| Compound | Symmetry | Functional | Width of hyperbolic range [eV] |
|---|---|---|---|
| TbPtRuB₂ | No. 119 | ML-r2SCAN | 0.000 |
| Sr₂Ca₃Ge₂Ir₂ | No. 26 | ML-r2SCAN+rVV10 | 0.000 |
| BaSrCu2As2 | P-3m1 | ML-r2SCAN | 0.000 |
| PrGaAs₂ | No. 20 | ML-r2SCAN+rVV10 | 0.142 |